Estimates, from a fitted model

# ML-estimated bandgap [electronvolts]; ML-estimated highest phonon frequency [cm-1]; ML-estimated bulk modulus [GPa]
Pb5Se2Cl6 is 2.48 195 30.8
KFe(SeO3)2 (space group No. 62) is 2.61 857 38.0
ZnIn2Se2S2 is 2.19 323 40.1
Al0.135Ga0.365Zn0.025In0.475P is 2.07 423 77
PdSe0.4S1.6 is 0.73 441 41.3
RbZr0.2Nb0.8Se3Au (space group Cmcm) is 1.23 296 27.2
erbium iron sulfide (ErFeS3) is 0.79 364 76
KZn2FeCl2O3 is 2.92 738 34.3
Pr0.12La0.88I3 is 3.18 149 24.3
Ba2Cr4O9F2 is 1.32 784 95
YSbSe2O (space group No. 129) is 0.88 451 61
Eu3CuNO8 is 2.04 1012 111
Sr3Fe3HgC4F18 is 3.50 1060 45.6
Al0.11Ga0.89N is 3.58 734 200
Ag3AlS3 (space group R3c) is 2.17 452 45.5
Sc0.6La1.4Ga0.33SbS5 is 1.68 380 57